# Properties predicted by machine learning for materials that may not exist

Formula & Space group & System & Theory & Remark & Result \\
\hline
monolayer PtSe2 on HfTe2 & - & - & ML-r²SCAN+rVV10 & - & work of adhesion W_adh for rigid separation 0.25 J/m2 \\
Cl₆KP & F-43m, No. 216 & - & ML-r²SCAN+rVV10 & - & predicted bandgap energy 1.55 eV \\
Ga₆Ir₉Ta₂Zn₄Zr & P6/m, No. 175 & - & ML-r2SCAN & - & modulus of rigidity (G) 86 GPa \\
CsPt9AgGeSb2 & Amm2 & - & ML-r2SCAN & - & predicted bandgap energy 0.00 eV \\
BiGaZn & P3m1, No. 156 & - & ML-PBEsol & - & formation energy 0.11 eV per atom \\
Ca (100) grown on SnO₂ (100) & - & - & ML-r²SCAN+rVV10 & this method failed a lab check & work of separation 3.79 J/m2 \\
Sr2ZnPt3As4 & P-4m2 & - & ML-r2SCAN & - & ωp 3.82 eV \\
Dy2InGe2 & P4/mbm & - & ML-r2SCAN & - & modulus of rigidity (G) 38.3 GPa \\
GeSbSe glass (atomic ratio Ge:Sb:Se = 11:29:60) & - & - & ML-r²SCAN+rVV10 & a learned potential made the glass & E 17.9 GPa \\
CsN₄Nb₃S₂ & C2/m, No. 12 & (1 0 -1) slab & ML-r²SCAN+rVV10 & - & IP 4.77 eV \\
Al₀.₈₇₅In₀.₁₂₅P/GaP₀.₈₇₅As₀.₁₂₅ interface, (001) orientation, at the in-plane lattice constant of GaP & - & - & ML-HSE06+SOC & this method failed a lab check & valence band offset Ev(In₀.₁₂₅Al₀.₈₇₅P) − Ev(GaAs₀.₁₂₅P₀.₈₇₅) -0.53 eV \\
Ca₂N₃Ta & Cmc2₁, No. 36 & - & ML-r2SCAN & - & me* 1.02 m_e \\
Sc–Al–O–N glass (31.4 at.% Sc, 12.2 at.% Al, 38.3 at.% O and 18 at.% N) & - & - & ML-r2SCAN & a learned potential made the glass & static dielectric constant 19.0 \\
Ag₈HgSe₁₃Zn₄Zr₂ & Cc, No. 9 & - & ML-r2SCAN & - & ion-clamped dielectric constant (r²SCAN) 7.53 \\
ZnSe/Al₀.₆₈₇₅In₀.₃₁₂₅P interface, (001) orientation, at the in-plane lattice constant of Zn₀.₃₇₅Mg₀.₆₂₅S & - & - & ML-HSE06+SOC & this method failed a lab check & conduction band offset Ec(In₀.₃₁₂₅Al₀.₆₈₇₅P) − Ec(ZnSe) -0.08 eV \\
O₈SSeSi₂ & C2/c, No. 15 & (0 0 1) slab & ML-r²SCAN+rVV10 & - & IP 7.40 eV \\
InAs/In₀.₈₇₅Ga₀.₁₂₅As₀.₇₅Sb₀.₂₅ interface, (001) orientation, at the in-plane lattice constant of GaSb & - & - & ML-HSE06+SOC & this method failed a lab check & conduction band offset Ec(In₀.₈₇₅Ga₀.₁₂₅As₀.₇₅Sb₀.₂₅) − Ec(InAs) 0.08 eV \\
GdRuGa3 & Pm-3m & neutral Gd vacancy, Gd-rich & ML-r2SCAN & - & formation enthalpy 3.14 eV \\
Fe₄Nb₃O₁₆Ta & P2, No. 3 & - & ML-r²SCAN, quasi-harmonic to first order & - & αV/3 at room temperature (r2SCAN) 6.1 10⁻⁶/K \\
In₀.₅Al₀.₃₁₂₅Ga₀.₁₈₇₅As/MgSe interface, (001) orientation, at the in-plane lattice constant of GaAs & - & - & ML-HSE06+SOC & this method failed a lab check & conduction band offset Ec(MgSe) − Ec(In₀.₅Al₀.₃₁₂₅Ga₀.₁₈₇₅As) 0.44 eV \\
MgO₃Ti & R-3, No. 148 & - & ML-r²SCAN, quasi-harmonic to first order & - & αV/3 at room temperature (r2SCAN) 8.1 10⁻⁶/K \\
Ca₂Cl₂FI₂Li & Pc, No. 7 & - & ML-r²SCAN+rVV10 & - & me* 0.67 m_e \\
MgGeO₃ (11-1) grown on P₂O₅ (100) & - & - & ML-r²SCAN+rVV10 & this method failed a lab check & work of separation 0.43 J/m2 \\
Ca₂HfO₄ & Pbca, No. 61 & neutral vacancy on the O sublattice (V_O), O-rich & ML-r2SCAN & - & formation enthalpy 7.00 eV \\
C₁₂H₁₄CoN₄S₅Se₂ & P-1, No. 2 & - & ML-r²SCAN+rVV10 & - & predicted bandgap energy 1.19 eV \\
Sn–Zn–B–O glass (23.7 at.% Sn, 8.9 at.% Zn, 4.4 at.% B and 63 at.% O) & - & - & ML-r²SCAN+rVV10 & a learned potential made the glass & E 116 GPa \\
B₀.₈Ba₀.₂O₁.₄/GaN insulator-semiconductor interface & - & - & ML-r²SCAN with hybrid band edges & a learned potential made the glass; this method failed a lab check & electron barrier height 3.34 eV \\
In0.1875Ga0.8125As0.1875Sb0.8125/Zn0.375Mg0.625Se on InP(001) & - & - & ML-HSE06+SOC & this method failed a lab check & conduction band offset Ec(Zn₀.₃₇₅Mg₀.₆₂₅Se) − Ec(In₀.₁₈₇₅Ga₀.₈₁₂₅As₀.₁₈₇₅Sb₀.₈₁₂₅) 0.22 eV \\
AgLiLu₂Mg₈S₁₂ & P2/m, No. 10 & Li antisite on the Ag site (Li_Ag) & ML-HSE06 & further charges may be stable & acceptor level (0/1−) above Ev 1.81 eV \\
two-layer ScRhSe₄ slab & - & - & ML-r²SCAN+rVV10 & this method failed a lab check & work of separation 0.375 J/m2 \\
β-Al₁.₂₅In₀.₅Ga₀.₂₅O₃/β-Ga₀.₅Al₁.₅O₃ interface, (−201) orientation, at the in-plane lattice constant of β-In₀.₂₅Ga₁.₇₅O₃ & - & - & an ML model of a dielectric-dependent hybrid+SOC & this method failed a lab check & valence band offset Ev(β-Al₁.₂₅In₀.₅Ga₀.₂₅O₃) − Ev(β-Al₁.₅Ga₀.₅O₃) 0.35 eV \\
amorphous Li26In4Se70 & - & - & ML-r²SCAN with HSE06's shift & a learned potential made the glass; this method failed a lab check & predicted Tauc gap 1.65 eV \\